Machine-learning estimates, not calculations

SiC (F-43m), interstitial iodine (I<sub>i</sub>) diffusion, 3C, q=+1
functional: estimated r2SCAN
migration barrier: 1.7 eV

polar orthorhombic HfO<sub>2</sub> (Pca2<sub>1</sub>), manganese interstitial complexed with a hafnium vacancy (Mn<sub>i</sub>–V<sub>Hf</sub>)
functional: ML-predicted HSE06
binding energy E<sub>b</sub> (energy cost of separating the pair) for (V<sub>Hf</sub>-Mn<sub>i</sub>)<sup>3-</sup> formed from V<sub>Hf</sub><sup>4-</sup> + Mn<sub>i</sub><sup>+</sup>: 2.71 eV